formula  space group  functional  interband ε2 (3 eV)
Mg3MoPd4  R-3m  ML-r2SCAN  11
Zr4PtN2  Cmcm  ML-r2SCAN  10
Mg2CdGe  P-62c  ML-r2SCAN  20
FeCoAgPd5Se2  Pnma  ML-r2SCAN  12
BaPd3Sb  P4/nmm  ML-r2SCAN  10
Sc3Ni2Al3  Cmcm  ML-r2SCAN  10
Ca4Au3Sn  Pmm2  ML-r2SCAN  6.7
La2Rh4ZnAs3  P-4m2  ML-r2SCAN  12